Estimates for ideal, clean interfaces

When Cmcm ScGe2(010) on P-43m Cu3VS4(100) is calculated with ML-predicted r2SCAN+rVV10 (remark: this method failed a lab check: work of separation), the work of separation (WoS) is 1.86 J/m^2.
We ran ML-predicted r2SCAN+rVV10 on a Ta(100)/PtSn$_2$(110) stack and found that its work of separation (WoS) is 2.98 J/m^2.